Machine-learning estimates, not calculations

monoclinic HfO2 (P21/c), K on Hf's site next to Sn on Hf's site; surrogate DFT-HSE06; binding energy (positive if they attract) (K_Hf(+1) + Sn_Hf(0) → K_Hf–Sn_Hf(+1)) 0.47 eV
4H-SiC (P63mc), Co on Si's site next to P on Si's site; surrogate DFT-HSE06; binding energy (positive if they attract) (between neutral defects) 2.49 eV